ML-r2SCAN gives YZn2Ag (Immm) a λ × ρ0 of 12.7 ×10⁻¹⁶ Ω m².
ML-r2SCAN predicts that Ru2FePd (P4/mmm) has a λ × ρ0 of 8.6 ×10⁻¹⁶ Ω m².